Estimated by a model fitted to DFT

According to ML-HSE06, the Ca-C pair (Ca(Ga)–C(i)) in wurtzite GaN (P63mc) (remark: shallow levels aren't counted) has a transition level above valence band (0/-1) of 2.37 eV.

At the ML-predicted HSE06 level, the Cu-O pair (Cu(i)–O(i)) in alpha-Al2O3 (R-3c) (remark: shallow levels aren't counted) shows a transition level above valence band (+1/0) of 3.74 eV.

According to estimated HSE06, the Au-Mg pair (Au(Si)–Mg(Si)) in 4H-SiC (remark: shallow levels aren't counted) has a transition level above valence band (-1/-2) of 1.23 eV.

According to ML-estimated HSE06, Al on Ga's site next to P on O's site in β-Ga2O3 (C2/m) (remark: shallow levels aren't counted) has a transition level above valence band (+6/+5) of 0.29 eV.

According to ML-estimated HSE06, the Ba-Zr pair (Ba(Si)–Zr(Si)) in alpha-quartz SiO2 (P3221) (remark: shallow levels aren't counted) has a transition level above valence band (+1/0) of 1.07 eV.

At the ML-predicted HSE06 level, the N-Ni pair (N(O)–Ni(i)) in HfO2 (Pca21) (remark: shallow levels aren't counted) shows a transition level above valence band (+2/+1) of 1.65 eV.

According to ML-HSE06, the Cr-H pair (Cr(i)–H(i)) in diamond cubic Si (Fd-3m) (remark: shallow levels aren't counted) has a transition level above valence band (+1/0) of 0.24 eV.